Machine-learning estimates, not calculations

Pm-3m BaNbO3(100) on P-6m2 WN(10-10) by ML-estimated r²SCAN+rVV10 -> work of interfacial separation 2.42 J/m^2
hexagonal NbN (10-10) covered by orthorhombic CrB (021) by ML-estimated r²SCAN+rVV10 -> work of interfacial separation 4.51 J/m^2
Fm-3m CaS(100) on P-3m1 Sm2O2Se(01-11) by ML-estimated r²SCAN+rVV10 -> work of interfacial separation 0.72 J/m^2
P4/nmm InBi(001) on Pm-3m PrMg(100) by ML-estimated r²SCAN+rVV10 -> work of interfacial separation 1.67 J/m^2